tetragonal lanthanum zirconium cobalt germanide La2Zr4CoGe3 in #115
functional: ML-r²SCAN
daylight through a 10 nm film: 25.9 %

La3Mg2Ag in P-31m
functional: ML-r²SCAN
daylight through a 10 nm film: 27.8 %

rhombohedral Li-Zr-Co compound LiZr3Co8 in #160
functional: ML-r²SCAN
daylight through a 10 nm film: 18.7 %

SrMo2(PO4)3 in R-3c
functional: ML-r2SCAN+U
daylight through a 10 nm film: 97 %

rhombohedral lanthanum magnesium cobalt phosphide La2MgCo3P4 in #160
functional: ML-r²SCAN
daylight through a 10 nm film: 36.1 %

tetragonal ZrAsSb in #129
functional: ML-r²SCAN
daylight through a 10 nm film: 18.2 %

monoclinic Ca-Ni-Al compound Ca2NiAl6 in #12
functional: ML-r²SCAN
daylight through a 10 nm film: 18.6 %

tetragonal zirconium tin antimonide Zr2SnSb2 in #127
functional: ML-r²SCAN
daylight through a 10 nm film: 21.4 %

monoclinic La6BiP2Te3 in #12
functional: ML-r2SCAN+rVV10
daylight through a 10 nm film: 56.8 %

La4InGa in C2/m
functional: ML-r²SCAN
daylight through a 10 nm film: 19.3 %

tetragonal Ba9SbPd3 in #92
functional: ML-r2SCAN+rVV10
daylight through a 10 nm film: 49.6 %

Rh4TaTe3 in Imm2
functional: ML-r²SCAN
daylight through a 10 nm film: 23.2 %

orthorhombic Ti-Ru compound TiRu5 in #65
functional: ML-r²SCAN
daylight through a 10 nm film: 7.93 %

tetragonal ordered Ta0.8Nb0.2 in #87
functional: ML-r²SCAN
daylight through a 10 nm film: 40.5 %

Ca2Li4SnGe3 in P-4m2
functional: ML-r²SCAN
daylight through a 10 nm film: 33.7 %

tetragonal Ag-Zn-Al compound Ag2ZnAl in #99
functional: ML-r²SCAN
daylight through a 10 nm film: 18.2 %

cubic copper silver sulfide CuAg5S8 in #216
functional: ML-r²SCAN
daylight through a 10 nm film: 69.9 %

orthorhombic Si3Cu2Ga8 in #65
functional: ML-r²SCAN
daylight through a 10 nm film: 11.1 %

monoclinic aluminum indium silicide Al2InSi in #11
functional: ML-r²SCAN
daylight through a 10 nm film: 9.4 %

tetragonal Co-Ga compound CoGa8 in #139
functional: ML-r²SCAN
daylight through a 10 nm film: 9.7 %

hexagonal ZrNbCP in #186
functional: ML-r²SCAN
daylight through a 10 nm film: 26.7 %

tetragonal scandium ruthenium palladium boride ScRu2Pd2B in #123
functional: ML-r²SCAN
daylight through a 10 nm film: 17.5 %

orthorhombic Ca-Rh-Cu compound Ca3Rh3Cu in #63
functional: ML-r²SCAN
daylight through a 10 nm film: 28.4 %

cubic Sc-Mg-Ni compound ScMgNi4 in #216
functional: ML-r²SCAN
daylight through a 10 nm film: 31.2 %